Predictions of a model fitted to DFT for real and hypothetical materials (not first-principles results).

With ML-r²SCAN+rVV10, we obtain for Cd7Hg7In2Tl2 in #166 an estimated E_gap of 0.00 eV.
With ML-r2SCAN meta-GGA, we obtain for RuZn3/Si(111) a specific interface energy γ_i of 0.57 J/m².
Calculations on amorphous Zr-Ta-Si-O (cation ratio Zr:Ta:Si = 43:35:22) with ML-r2SCAN meta-GGA (remark: a learned potential made the glass) yield a total dielectric constant (electronic + ionic) of 15.5.
With ML-r2SCAN meta-GGA, we obtain for Rh2As in Pnma an α_V/3 at 300 K of 10.2 ppm/°C.